Estimated by a model fitted to DFT

ML-estimated HSE06 predicts that Ba at a Ga site paired with Zn on the Ga site in cubic GaAs has a pair binding energy (Ba_Ga(+1) + Zn_Ga(-1) → Ba_Ga–Zn_Ga(0)) of 0.45 eV.